Machine-learning estimates for known or invented materials (not simulated directly)

| compound | space group | system | theory | defect formation energy [eV] |
|---|---|---|---|---|
| Ba₆MgIn intermetallic | I4/mmm, tetragonal | neutral magnesium vacancy defect (Vac(Mg)), in the magnesium-rich limit | ML-DFT (r2SCAN) | 0.30 |
| AgMoO₂(AsO₄) | Pna2₁, orthorhombic | neutral oxygen vacancy defect (Vac(O)), in the oxygen-rich limit | ML-r²SCAN+rVV10 | 1.93 |
| silver chromium thiophosphate | P2/c, monoclinic | neutral sulfur vacancy defect (Vac(S)), in the sulfur-rich limit | ML-r²SCAN+rVV10 | 1.24 |
| Mg₃Se₂S | Cc, monoclinic | neutral selenium vacancy defect (Vac(Se)), in the selenium-rich limit | ML-r²SCAN+rVV10 | 4.64 |
| Ca11In6O3 | I4/mcm | neutral In vacancy, In-rich | ML-DFT (r2SCAN) | 1.87 |
| NaF₂P₂ | I4/mmm, tetragonal | neutral sodium vacancy defect (Vac(Na)), in the sodium-rich limit | ML-DFT (r2SCAN) | 3.03 |
| Ra4Ge3O10 | Cmce | neutral Ge vacancy, Ge-rich | ML-DFT (r2SCAN) | 7.71 |
| VNiRuPt intermetallic | Pmmm, orthorhombic | neutral platinum vacancy defect (Va(Pt)), in the platinum-rich limit | ML-DFT (r2SCAN) | 3.06 |
| YCo₂Ga₂ intermetallic | R-3m, rhombohedral | neutral cobalt vacancy defect (Vac(Co)), in the cobalt-rich limit | ML-DFT (r2SCAN) | 0.39 |
| yttrium manganese germanide YMnGe | P4/nmm, tetragonal | neutral germanium vacancy defect (Vac(Ge)), in the germanium-rich limit | ML-DFT (r2SCAN) | 3.38 |
| ordered Zn₀.₂₅Cd₀.₇₅Se | Pmn2₁, orthorhombic | neutral selenium vacancy defect (Vac(Se)), in the selenium-rich limit | ML-r²SCAN+rVV10 | 2.90 |
| SmCu₄Ag intermetallic | F-43m, cubic | neutral copper vacancy defect (Vac(Cu)), in the copper-rich limit | ML-DFT (r2SCAN) | 0.99 |